## Rh₂LaSrN₂ in P4̄m2, (113)-oriented surface
ML-r2SCAN results
WF: 2.80 eV

## TaBi2H2 in R-3m, (01-12) surface
ML-vdW-DF-cx results
WF: 4.05 eV